Estimated by a model fitted to DFT

ML-r2SCAN predicts that Ni interstitial in charge state +2 in GaSb (F-43m) (zinc-blende) has an activation energy for migration of 0.54 eV.

ML-HSE06 predicts that P in place of one Al atom paired with the O vacancy in α-Al2O3 (R-3c) (remark: shallow levels aren't counted) has a E_C − ε(+4/+2) of 5.75 eV.

estimated HSE06 predicts that Y on Si's site next to a vacancy of Si in α-quartz SiO2 (remark: shallow levels aren't counted) has a ε(-2/-3) above the valence band maximum of 6.2 eV.

surrogate r2SCAN predicts that diffusing Sc interstitials carrying total charge +3 in ZrO2 (P42/nmc) (tetragonal) has a diffusion barrier of 1.94 eV.

ML-predicted HSE06 gives a complex of a Si_As substitution and an extra, interstitial iron atom in zinc-blende GaAs an energy lowering upon pairing, Si_As(-1) + Fe_i(+1) → Si_As–Fe_i(0) of 0.52 eV.

surrogate r2SCAN predicts that Mn_int carrying total charge +4 in SnO2 (rutile) has a migration barrier of 1 eV.

ML-HSE06 gives the W_Hf-W_Hf pair in monoclinic HfO2 (remark: shallow levels aren't counted) a transition level above valence band (-2/-3) of 5.51 eV.

ML-predicted HSE06 predicts that Cd on Si's site next to P on N's site in Si2N2O (Cmc21) has a binding energy of the 0 complex of 2.52 eV.

surrogate HSE06 predicts that the Bi_Ge substitutional defect next to the Br-on-Ge substitution in germanium has a binding energy (positive if they attract) (between neutral defects) of 1.12 eV.

ML-estimated HSE06 gives As on Al's site next to Ge on Al's site in wurtzite AlN (P63mc) an association energy for As_Al(0) + Ge_Al(-1) → As_Al–Ge_Al(-1) of 0.93 eV.

ML-estimated HSE06 predicts that Cl on C's site next to interstitial Cu in 4H-SiC has a charge-neutral pair binding energy of 1.69 eV.

surrogate HSE06 gives the B_Zr-Ba_Zr complex in zircon, ZrSiO4 a binding energy (positive if they attract) (B_Zr(-1) + Ba_Zr(0) → B_Zr–Ba_Zr(-1)) of 1.93 eV.

ML-predicted HSE06 predicts that interstitial Ge diffusion in BN (P63/mmc) (hexagonal, charge -2) has a rate-limiting migration barrier of 0.58 eV.

estimated HSE06 predicts that Ge in place of one In atom paired with O at a Ga site in InGaZnO4 (P2/m) (an ordered alloy) (remark: shallow levels aren't counted) has a ε(+1/0) measured down from the conduction band edge of 0.8 eV.

ML-HSE06 gives the C_i-Ni_i complex in zinc-blende ZnSe (F-43m) a binding energy evaluated at mid-gap of 0.71 eV.

surrogate HSE06 gives the N_O-Y_Ga complex in β-Ga2O3 a fixed-charge binding energy for N_O(0) + Y_Ga(0) → N_O–Y_Ga(0) of -0.44 eV.

ML-HSE06 predicts that Na(In) diffusing via V(In) with charge -5 in bixbyite In2O3 has an activation energy for migration of 1.95 eV.

ML-predicted HSE06 predicts that the nearest-neighbour configuration of the O-on-N substitution and a single Ga atom replacing N in β-Si3N4 has an association energy for Ga_N(+1) + O_N(+1) → Ga_N–O_N(+2) of -0.16 eV.

ML-r2SCAN gives cadmium hopping via vacancies in TiSi2 (Fddd) (C54, on Si's site, paired with a vacancy of Si) a migration energy of 1.35 eV.

surrogate HSE06 predicts that a complex of Be occupying one Y site and substitutional Zn on the Y site at nearest-neighbour separation in bixbyite Y2O3 (remark: shallow levels aren't counted) has a thermodynamic +2/+1 level above the valence band of 0.73 eV.

estimated HSE06 predicts that the Li_i-N_i pair in diamond cubic Si (Fd-3m) has a binding energy for all-neutral constituents of 1.66 eV.

surrogate r2SCAN predicts that Fe(i) with charge 0 in diamond has an activation energy for migration of 1.88 eV.

ML-HSE06 predicts that interstitial K beside Sn at a Ga site in CuAu-I ordered InGaAs2 (P-4m2) (an ordered alloy) has a binding energy (positive if they attract) (between neutral defects) of -0.27 eV.

ML-estimated HSE06 gives C on N's site next to Na on Ga's site in wurtzite GaN a pair binding energy (C_N(-1) + Na_Ga(-2) → C_N–Na_Ga(-3)) of -1.82 eV.